Estimates from a network trained on simulations.

a-In₀.₆Sn₀.₂₇Ga₀.₁₃O₁.₆₄
functional: ML-r2SCAN with HSE06's shift
remark: a learned potential made the glass; this method failed a lab check
refractive index (633 nm): 2.094

a-Ti₀.₇₁Zr₀.₂₁Al₀.₀₈O₁.₉₆
functional: ML-r2SCAN with HSE06's shift
remark: a learned potential made the glass; this method failed a lab check
refractive index (633 nm): 2.329

a-Si₀.₆₈Al₀.₁₉B₀.₀₇Ti₀.₀₆O₁.₈₇
functional: ML-r2SCAN with HSE06's shift
remark: a learned potential made the glass; this method failed a lab check
refractive index (633 nm): 1.526

a-Al₀.₅₇Hf₀.₃₈Ca₀.₀₅O₁.₆₆₅
functional: ML-r2SCAN with HSE06's shift
remark: a learned potential made the glass; this method failed a lab check
refractive index (633 nm): 1.861

a-Hf₀.₈₃Sr₀.₁₇O₁.₈₃
functional: ML-r2SCAN with HSE06's shift
remark: a learned potential made the glass; this method failed a lab check
refractive index (633 nm): 2.016

a-Al₀.₆₆Sr₀.₃₄O₁.₃₃
functional: ML-r2SCAN with HSE06's shift
remark: a learned potential made the glass; this method failed a lab check
refractive index (633 nm): 1.679

a-Si₀.₅La₀.₄₅B₀.₀₅O₁.₇₅
functional: ML-r2SCAN with HSE06's shift
remark: a learned potential made the glass; this method failed a lab check
refractive index (633 nm): 1.784

a-W₀.₆₉Ti₀.₂₇B₀.₀₄O₂.₆₇
functional: ML-r2SCAN with HSE06's shift
remark: a learned potential made the glass; this method failed a lab check
refractive index (633 nm): 1.976